Machine-learning estimates, not calculations

When a Ga vacancy adjacent to the Cu interstitial in wurtzite GaN is calculated with ML-predicted HSE06, the complex binding energy (V_Ga^-3 + Cu_i^+1 ⇌ (V_Ga-Cu_i)^-2, energy cost of separating the pair) is 3.99 eV. When As at a substitutional site adjacent to vanadium at a substitutional site in C (Fd-3m) is calculated with surrogate HSE06, the complex binding energy (As_C^+1 + vanadium_C^0 ⇌ (As_C-vanadium_C)^+1, energy cost of separating the pair) is -0.33 eV. We ran surrogate HSE06 on P at the Si position adjacent to Sn at the Hf position in zircon-type HfSiO4 and found that its complex binding energy (P_Si^-1 + Sn_Hf^-2 ⇌ (P_Si-Sn_Hf)^-3, energy cost of separating the pair) is 0.25 eV. When Ba at the Zr position adjacent to Ga at the Zr position in m-ZrO2 is calculated with estimated HSE06, the complex binding energy (Ba_Zr^0 + Ga_Zr^0 ⇌ (Ba_Zr-Ga_Zr)^0, energy cost of separating the pair) is 1.72 eV. When Li on Si's site next to Sn on Si's site in beta-Si3N4 (P63/m) is calculated with ML-estimated HSE06, the complex binding energy (Li_Si^0 + Sn_Si^0 ⇌ (Li_Si-Sn_Si)^0, energy cost of separating the pair) is 0.42 eV. When Al at the Si position adjacent to In at the Si position in sinoite (Si2N2O) is calculated with surrogate HSE06, the complex binding energy (Al_Si^-1 + In_Si^-1 ⇌ (Al_Si-In_Si)^-2, energy cost of separating the pair) is -0.84 eV. When Mg at the Sn position adjacent to a Sn vacancy in tetragonal rutile SnO2 is calculated with surrogate HSE06, the complex binding energy (Fermi level in the middle of the gap, energy cost of separating the pair) is 1.42 eV. When C at the Ga position adjacent to Re at the Ga position in CuAu-I ordered InGaAs2 (an ordered alloy) is calculated with ML-HSE06, the complex binding energy (C_Ga^+1 + Re_Ga^0 ⇌ (C_Ga-Re_Ga)^+1, energy cost of separating the pair) is 0.11 eV. When the Be interstitial adjacent to the N interstitial in c-Si is calculated with ML-predicted HSE06, the complex binding energy (Be_i^0 + N_i^-1 ⇌ (Be_i-N_i)^-1, energy cost of separating the pair) is 1.68 eV. We ran ML-predicted HSE06 on a vacancy of O next to interstitial vanadium (V, which isn't a vacancy) in hexagonal La2O3 (P-3m1) and found that its complex binding energy (V_O^-1 + vanadium_i^-1 ⇌ (V_O-vanadium_i)^-2, energy cost of separating the pair) is 1.19 eV. We ran ML-estimated HSE06 on Ge at the C position adjacent to a C vacancy in 3C-SiC (F-43m) and found that its complex binding energy (Fermi level at the conduction band minimum, energy cost of separating the pair) is 1.23 eV. When a vacancy of Zn next to interstitial Ni in wurtzite ZnO (P63mc) is calculated with ML-estimated HSE06, the complex binding energy (Fermi level at the valence band maximum, energy cost of separating the pair) is 1.98 eV. We ran ML-estimated HSE06 on Ga at the Al position adjacent to La at the Al position in alpha-Al2O3 and found that its complex binding energy (Ga_Al^0 + La_Al^+2 ⇌ (Ga_Al-La_Al)^+2, energy cost of separating the pair) is 0.18 eV. When the Cl interstitial adjacent to the H interstitial in ceria (CeO2) (Fm-3m) is calculated with ML-estimated HSE06, the complex binding energy (Cl_i^+2 + H_i^+1 ⇌ (Cl_i-H_i)^+3, energy cost of separating the pair) is 0.16 eV. When Cu at the Mo position adjacent to F at the S position in 2H-MoS2 is calculated with estimated HSE06, the complex binding energy (Fermi level at the valence band maximum, energy cost of separating the pair) is 1.17 eV. When Zn on Ge's site next to interstitial K in diamond-cubic Ge (Fd-3m) is calculated with ML-HSE06, the complex binding energy (Zn_Ge^-2 + K_i^+1 ⇌ (Zn_Ge-K_i)^-1, energy cost of separating the pair) is 0.71 eV.